Estimates for ideal, clean interfaces

## Pm-3m RuAl(100) on Pm-3m TiTc(111)
ML-r2SCAN+rVV10 results
ideal work of separation: 5.76 J m⁻²